formula & symmetry & system & functional & remark & result \\
\hline
a-Al0.67Ta0.19Si0.14O1.76 & - & - & an ML model of a learned potential & - & density 3.98 g/cm³ \\
barium gold phosphide (Ba2AuP2) & #156 & - & ML-r2SCAN+rVV10 & - & shear modulus 23.8 GPa \\
BaCaScSnC7 & #5 & - & ML-DFT (r2SCAN) & - & estimated band gap 0.00 eV \\
ThSiO4 & #141 & (110) facet & ML-r2SCAN+rVV10 & - & surface energy 1.35 J/m² \\
a-Ta0.9Mg0.1O2.35 & - & - & ML-r2SCAN+rVV10 & a learned potential made the glass & density 7.36 g/cm³ \\
Li2PbPaBr8 & P-1 & Pb migration by the vacancy mechanism, charge: 1, path: the easiest & ML-HSE06 on a learned potential's paths & - & migration barrier 1.33 eV \\
In0.3125Ga0.6875As0.8125Sb0.1875/Hg0.125Zn0.25Cd0.3125Mg0.3125Se, strained to In0.5Al0.5Sb (110) & - & - & ML-HSE06+SOC & this method failed a lab check & electron barrier from the first layer into the second 0.55 eV \\
Mo(110) on LaInO3(001) (orthorhombic perovskite structure) & - & - & ML-r2SCAN+rVV10 & this method failed a lab check & work of separation 2.78 J/m² \\
Ba3W/HfO2 interface & - & - & ML-DFT (r2SCAN) & a learned potential made the glass & unrelaxed work of separation 2.49 J/m² \\
Tl6Ga3Sb3Te12MoSe3 & #2 & temperature: 300 & ML-r2SCAN+rVV10 & - & mean lattice thermal conductivity with one isotope of each element at 300 K by the Boltzmann equation in r2SCAN 0.293 W/(m K) \\
WSi2 on N-terminated diamond(100) & - & - & ML-DFT (r2SCAN) & - & interface energy 3.87 J/m² \\
barium terbium sulfide (BaTb2S4) & #62 & neutral sulfur vacancy defect, S-rich limit & ML-r2SCAN+rVV10 & - & formation energy 4.77 eV \\
amorphous Si20Ga11Se31Te38 & - & - & an ML model of a learned potential & - & density 4.19 g/cm³ \\
AgCuHgSnTe4 & #82 & - & ML-r2SCAN+rVV10 & - & formation energy -0.14 eV per atom \\
largely disordered Sc3Ni on amorphous HfO2 & - & - & ML-DFT (r2SCAN) & a learned potential made the glass; this method failed a lab check & effective work function 3.41 eV \\
Bi0.5La0.5ScO3/NaSbO3, strained to LaScO3 (001) & - & - & an ML model of a dielectric-dependent hybrid+SOC & this method failed a lab check & hole barrier from the first layer into the second 1.21 eV \\
nickel bismuth oxide (Ni29Bi2O32) & #8 & - & ML-r2SCAN+U & - & bulk modulus 189 GPa \\
lanthanum lithium manganese sulfide (La4Li6MnS10) & #9 & neutral manganese vacancy defect, Mn-rich limit & ML-DFT (r2SCAN) & - & formation energy 3.11 eV \\
In0.25Ga0.75As0.3125Sb0.6875/Ga0.5In0.5As, strained to GaSb (001) & - & - & ML-HSE06+SOC & this method failed a lab check & hole barrier from the first layer into the second 0.29 eV \\
Si35C37 & #115 & Si_C + C_Si antisite pair, charge: 0 & ML-DFT (r2SCAN) & - & energy to exchange two nearby atoms 3.31 eV \\
LiCoAsS4 & #62 & - & ML-hybrid DFT (HSE06) & - & electronic permittivity 7.05 \\
Y2MgGeO6 & #14 & - & ML-r2SCAN and HSE06 & - & electronic permittivity 3.72 \\
Rh2MgTh & Fm-3m & - & ML-hybrid DFT (HSE06) & - & estimated band gap 0.00 eV \\
SrMg2As2 & P-3m1 & Al on Mg's site, in the growth that favours it most & ML-r2SCAN+rVV10 with HSE06 band edges & further charges may be stable & formation energy with Fermi level in mid gap -0.06 eV \\
β-W & - & isolated Zn solute atom & ML-DFT (r2SCAN) & - & heat of solution from its element 0.99 eV \\
Ir3Sb2Te6 & #148 & - & ML-DFT (r2SCAN) & - & shear modulus 53 GPa \\
P212121 BaSiO3(001) on P-3m1 TiS2(0001) & - & - & ML-r2SCAN+rVV10 with HSE06 band edges & - & valence offset (film less substrate) -0.88 eV \\
a-SiO2/a-HfO2 (Ta oxide layer, 3.6×10¹⁴ cations cm⁻²) & - & - & ML-DFT (r2SCAN) & a learned potential made the glass; this method failed a lab check; the HfO2 is largely crystalline & threshold shift -0.220 V \\
amorphous scandium silicon oxynitride (Si/(Sc+Si) = 0.43, N/(N+O) = 0.13) & - & - & ML-DFT (r2SCAN) & a learned potential made the glass & estimated gap with tail states 3.51 eV \\
a-La0.68Si0.32O1.66 & - & - & ML-hybrid DFT (HSE06) & a learned potential made the glass & estimated gap with tail states 5.37 eV \\
GaAsN4 & #141 & substitutional thorium on the gallium site, growth conditions giving the lowest defect formation energy & ML-r2SCAN with HSE06 band edges & further charges may be stable & formation energy with Fermi level in mid gap 2.14 eV \\
RuAl(110) in contact with rutile-type MgF2(110) & - & - & ML-r2SCAN+rVV10 & this method failed a lab check & work of separation 0.58 J/m² \\